Predictions of a model fitted to DFT (not simulated directly)

With ML-DFT-HSE06, we obtain for triclinic Sc₂U₂Zn₃H₆C₁₆O₉ [#2] an electronic dielectric constant of 3.91. Calculations on orthorhombic GdB₃O₆ [#72] with ML-DFT-PBEsol yield an electronic dielectric constant of 3.41. Calculations on monoclinic Ba₂Cd₂Sb₃ [#12] with ML-r²SCAN and r²SCAN+rVV10 yield an electronic dielectric constant of 12.9. Calculations on scheelite-type CaWO₄ with ML-DFT-HSE06 yield an electronic dielectric constant of 3.44. Calculations on monoclinic NiMoO₄ [#13] with ML-DFT-HSE06 yield an electronic dielectric constant of 5.44. With ML-r²SCAN+U and HSE06, we obtain for tetragonal Ti₂SnO₄ [#88] an electronic dielectric constant of 6.00. Calculations on monoclinic Mn₂VSbO₆ [#14] with ML-DFT-HSE06 yield an electronic dielectric constant of 4.52. Calculations on monoclinic BaSe₃O₇ [#14] with ML-DFT-r2SCAN yield an electronic dielectric constant of 3.38.